Estimates, from a fitted model

Columns: ML-estimated room-temperature thermal conductivity [W m⁻¹ K⁻¹]; ML-estimated Debye temperature [K]; ML-estimated heat of formation [eV/atom]; ML-estimated average volume per atom [Å³]
Mg8Sn2.9Co0.1Ge = 3.3 370 -0.29 24
Bi4MgSe7 = 0.79 180 -0.48 27
CuAs2 = 13 300 -0.07 18.4
Ge0.7Si0.3O2 = 9 440 -2.31 12.9
Sr0.29Dy3.71Bi3 = 3.5 180 -0.96 30
Mn2O5Si = 4.2 550 -2.44 10.7
O13Pr2Zr5 = 2.5 500 -3.82 13.1
Al11Pd19 = 26 320 -0.85 14.2
Zr3Se4Cl = 3.2 250 -1.64 23
Cs3NbS2.1Se1.9 = 0.66 130 -1.40 38
Cu0.96Ni0.04LaO2.012 = 4.2 290 -2.53 17.6
NaLaSi2O6 = 2.2 470 -3.28 13.2
Ge0.84N0.16 = 6.4 320 0.06 19.2
Eu5Al2Bi6 (Pbam) = 1.1 150 -0.84 33
HgS4Yb2 = 1.6 210 -1.57 24
BeZn2Sb2Te6 = 0.8 180 -0.33 29
P8Pb7S19 = 0.9 190 -0.39 23
LuMn4Al8 = 13 480 -0.32 15.2
Cd(ClO3)2 = 1.6 230 -0.38 15.2
Ta0.2BAs0.8O4 = 8 430 -2.12 12.2
La2Y2Tl2Se3S4 = 1.2 210 -1.90 28
Al5Dy3O12 = 9 640 -3.66 10.8
CaIn2Se4 = 1.2 200 -1.09 28
NaIn5Se8 = 1.4 170 -0.72 28
In0.6Cr0.4SiTe3 (P-31m) = 0.79 180 -0.31 29
ordered Na0.5Li1.5S = 5.2 490 -1.46 16.8
MoSeO = 21 320 -1.35 15.9
CuCo0.1Sn1.9S4 (Fd-3m) = 1.3 270 -0.49 21
SrTm2Se4 = 1.7 230 -2.17 27
LiY0.97Er0.03F4 = 5.3 430 -4.06 11.9
PbS0.27Se0.73 (Fm-3m) = 1.5 170 -0.50 28
TlCdSbS3 = 0.55 170 -0.47 25